Estimated by a model fitted to DFT

Task: estimate the estimated r2SCAN+rVV10 result for ScPt3 (100) on top of MoC (10-11).
Answer: work of separation 4.13 J/m²